According to ML-DFT-r2SCAN, hexagonal NbV₃S₆ (P6₃22, No. 182) has a bulk modulus of 87 GPa.
At the ML-DFT-r2SCAN level, monoclinic BiAuCs₂ (P2₁, No. 4) shows a static dielectric constant of 12.4.